crystal; space group; case; method; remark; trap level E_t − E_v (-1/0) [eV]
C7H14FN10NdO6; P-1; missing H atom; ML-DD-RSH-CAM; "further charges may be stable; 4f levels left out"; 3.68